Neural-network predictions for known or invented materials (not first-principles results).

When cubic Li2S(111) on a hexagonal Mg(0001) substrate is calculated with ML-r2SCAN+rVV10 (remark: this method failed a lab check), the work per unit area to separate the interface into two free surfaces is 0.39 J m-2.
When PbZr0.5Hf0.5O3/Ba0.5Pb0.5HfO3, (001) orientation, at the in-plane lattice constant of BaSn0.5Ge0.5O3 is calculated with an ML model of a dielectric-dependent hybrid + spin-orbit coupling (remark: this method failed a lab check), the ΔEv (PbZr0.5Hf0.5O3 relative to Ba0.5Pb0.5HfO3) is 0.38 eV.
When SrZr2ON2 [#164] is calculated with ML-DFT-HSE06, the estimated E_gap is 0.00 eV.
When crystalline Mo3TaN4 on amorphous Al2O3 with 2 O/nm² between them is calculated with ML-DFT-r2SCAN (remark: a learned potential made the glass), the W_sep (unrelaxed) is 2.77 J m-2.